Machine-learning estimates, not calculations

palmierite-type Ba3V2O8 (01-15)/tetragonal ScVO4 (101) interface
functional: surrogate r²SCAN+rVV10
ideal work of separation (W_sep): 1.28 J m⁻²

P4/mmm PdHg(101) on I4/m Ti5Te4(100)
functional: surrogate r²SCAN+rVV10
ideal work of separation (W_sep): 0.79 J m⁻²

tetragonal MnGa (001)/β-ThCl4 (001) interface
functional: surrogate r²SCAN+rVV10
remark: this method failed a lab check: work of separation
ideal work of separation (W_sep): 0.75 J m⁻²

hexagonal NdGa2 (10-12)/orthorhombic Cu2GeTe3 (010) interface
functional: surrogate r²SCAN+rVV10
ideal work of separation (W_sep): 1.69 J m⁻²

β-Mn-type Mo3Al2C (110)/cubic MgTe2 (110) interface
functional: surrogate r²SCAN+rVV10
remark: this method failed a lab check: work of separation
ideal work of separation (W_sep): 2.38 J m⁻²

Pm-3m YZn(110) on I41/a CaWO4(001)
functional: surrogate r²SCAN+rVV10
remark: this method failed a lab check: work of separation
ideal work of separation (W_sep): 1.23 J m⁻²

α-Ti3SiC2 (0001)/cubic LaSb (100) interface
functional: surrogate r²SCAN+rVV10
ideal work of separation (W_sep): 2.27 J m⁻²

cubic HfN (100)/body-centered cubic Na (110) interface
functional: surrogate r²SCAN+rVV10
ideal work of separation (W_sep): 0.63 J m⁻²